formula; functional; remark; hole barrier from the first layer into the second [eV]
KNb0.75Sb0.25O3/Ba0.5Ca0.5Zr0.25Hf0.75O3 on CaHfO3(001); an ML model of a dielectric-dependent hybrid+SOC; this method failed a lab check; 0.2
Ba₀.₅Pb₀.₅Hf₀.₂₅Ti₀.₇₅O₃/Sr₀.₅Ba₀.₅HfO₃, (001) orientation, at the in-plane lattice constant of BiLuO₃; an ML model of a dielectric-dependent hybrid+SOC; this method failed a lab check; 1.0
KNbO₃/PbTiO₃, (001) orientation, at the in-plane lattice constant of LSAT; an ML model of a dielectric-dependent hybrid+SOC; this method failed a lab check; -1.3
β-Al1.25In0.25Ga0.5O3/β-Al0.75Ga1.25O3 on β-AlIn0.5Ga0.5O3(001); an ML model of a dielectric-dependent hybrid+SOC; this method failed a lab check; -0.2
PbTiO₃/Pb₀.₅Sr₀.₅SnO₃, (001) orientation, at the in-plane lattice constant of SrTiO₃; an ML model of a dielectric-dependent hybrid+SOC; this method failed a lab check; 0.5
KSb₀.₂₅Nb₀.₇₅O₃/PbTiO₃, (001) orientation, at the in-plane lattice constant of KTaO₃; an ML model of a dielectric-dependent hybrid+SOC; this method failed a lab check; -1.3
PbZrO₃/BiSc₀.₇₅Al₀.₂₅O₃, (001) orientation, at the in-plane lattice constant of PbHf₀.₂₅Sn₀.₇₅O₃; an ML model of a dielectric-dependent hybrid+SOC; this method failed a lab check; 0.1
PbTiO₃/Sr₀.₅Ca₀.₅Zr₀.₅Ti₀.₅O₃, (001) orientation, at the in-plane lattice constant of SrTiO₃; an ML model of a dielectric-dependent hybrid+SOC; this method failed a lab check; 1.4